These calculated values have been blurred a little, so none is exact

TiO2 in I41/amd, +1 state of Na on interstitial sites, anatase | approximate r2SCAN | rate-limiting migration barrier (in all three dimensions): 0.81 eV
bixbyite In2O3, interstitial P atoms with charge +5 | approximate r2SCAN (remark: r2SCAN's barrier changed by -0.57 eV from the smaller supercell to the larger, so it may not be converged in the cell's size) | migration barrier (in all three dimensions): 2.12 eV
SiO2 in P3221, Pd migration by the interstitial mechanism, α-quartz, charge 0 | approximate r2SCAN | migration energy (along [0 0 1]): 0.12 eV
zinc-blende GaAs, P_As with a neighbouring V_As, q = -1 | approximate r2SCAN | migration barrier (in all three dimensions): 2.65 eV
cubic BN, diffusing Pt interstitials, q = 0 | approximate r2SCAN | migration enthalpy (in all three dimensions): 3.9 eV
zinc-blende InP, interstitial As atom carrying total charge +1 | approximate r2SCAN (remark: The lowest form's or the saddle's largest moves, in the smaller cell and then in HSE06, add up to over 0.8 Å, so HSE06's value is less sure) | rate-limiting migration barrier (in all three dimensions): 0.62 eV
LiTaO3 in R3c, interstitial sulfur diffusion, rhombohedral, charge -2 | approximate r2SCAN (remark: In r2SCAN a form with the displaced host atom further from the guest, or the host further rearranged, lies up to 0.3 eV below the lowest compact form; The lowest form's or the saddle's largest moves, in the smaller cell and then in HSE06, add up to over 0.8 Å, so HSE06's value is less sure) | hopping barrier for long-range diffusion (along [1 -1 -1]): 0.46 eV
bixbyite Sc2O3, mobile interstitial Be [+2] | approximate HSE06 | diffusion barrier (in all three dimensions): 2.12 eV
litharge-type SnO, interstitial H atoms carrying total charge +1 | approximate r2SCAN | activation energy for migration (within the (0 0 1) plane): 0.3 eV
GaP in F-43m, mobile interstitial Mg [+2], zinc-blende | approximate r2SCAN | energy barrier for diffusion (excluding formation) (in all three dimensions): 1.01 eV
Si, interstitial Ar in charge state 0, diamond-cubic | approximate r2SCAN | migration enthalpy (in all three dimensions): 0.96 eV
CaF2, Cl atom at an interstitial site with charge -1, fluorite-type | approximate r2SCAN (remark: In r2SCAN a form with the displaced host atom further from the guest, or the host further rearranged, lies up to 0.5 eV below the lowest compact form; The lowest form's or the saddle's largest moves, in the smaller cell and then in HSE06, add up to over 0.8 Å, so HSE06's value is less sure) | rate-limiting migration barrier (in all three dimensions): 0.26 eV
ZnSe in F-43m, Cr atom at an interstitial site in charge state +2, zinc-blende, unpaired electrons: 4 | approximate r2SCAN | rate-limiting migration barrier (in all three dimensions): 0.93 eV
HfO2 in Pca21, interstitial Ru diffusion, polar orthorhombic, charge +1, unpaired electrons: 1 | approximate r2SCAN | migration enthalpy (along [0 0 1]): 2.55 eV
Ga2O3 in C2/m, -1 state of Br_i, β-phase | approximate r2SCAN (remark: In r2SCAN a form with the displaced host atom further from the guest, or the host further rearranged, lies up to 0.2 eV below the lowest compact form) | migration barrier (along [0 1 0]): 1.04 eV
bixbyite Y2O3, +3 state of the interstitial Ga atom | approximate r2SCAN | migration barrier (in all three dimensions): 1.66 eV